# Estimates from a network trained on simulations for materials that may not exist (not first-principles results)

ML-r2SCAN with HSE06's shift run on glassy Si0.81Ba0.12Sn0.07O1.46N0.28 (remark: a learned potential made the glass; this method failed a lab check) finished: predicted Eg (Tauc) = 4.9 eV
ML-r2SCAN with HSE06's shift run on glassy La2O3-CaO-SiO2 (molar ratio 58.7:33.3:7.9) (remark: a learned potential made the glass; this method failed a lab check) finished: predicted Eg (Tauc) = 4.9 eV
ML-r2SCAN with HSE06's shift run on glassy Sb63Se37 (remark: a learned potential made the glass; this method failed a lab check) finished: predicted Eg (Tauc) = 0.5 eV
ML-r2SCAN with HSE06's shift run on glassy SiO2-MgO-ZrO2 (molar ratio 49:35:16) (remark: a learned potential made the glass; this method failed a lab check) finished: predicted Eg (Tauc) = 5.8 eV
ML-r2SCAN with HSE06's shift run on glassy Sb37Te32Ge31 (remark: a learned potential made the glass; this method failed a lab check) finished: predicted Eg (Tauc) = 0.3 eV
ML-r2SCAN with HSE06's shift run on glassy B2O3-SiO2-Na2O (molar ratio 58.8:31.9:9.2) (remark: a learned potential made the glass; this method failed a lab check) finished: predicted Eg (Tauc) = 7.6 eV
ML-r2SCAN with HSE06's shift run on amorphous Nb40Zr35Al16P9 oxide (remark: a learned potential made the glass; this method failed a lab check) finished: predicted Eg (Tauc) = 4.4 eV
ML-r2SCAN with HSE06's shift run on glassy As31S27Ge25Sb17 (remark: a learned potential made the glass; this method failed a lab check) finished: predicted Eg (Tauc) = 0.6 eV
ML-r2SCAN with HSE06's shift run on glassy SiO2-P2O5-BaO (molar ratio 82.8:7.5:9.7) (remark: a learned potential made the glass; this method failed a lab check) finished: predicted Eg (Tauc) = 7.0 eV
ML-r2SCAN with HSE06's shift run on amorphous Hf41As26Al22P11 oxide (remark: a learned potential made the glass; this method failed a lab check) finished: predicted Eg (Tauc) = 5.4 eV
ML-r2SCAN with HSE06's shift run on melt-quenched amorphous Ag73Sb14In13 (remark: a learned potential made the glass; this method failed a lab check) finished: predicted Eg (Tauc) = 1.7 eV
ML-r2SCAN with HSE06's shift run on amorphous Si64Ca36 oxynitride with 10% N (remark: a learned potential made the glass; this method failed a lab check) finished: predicted Eg (Tauc) = 5.9 eV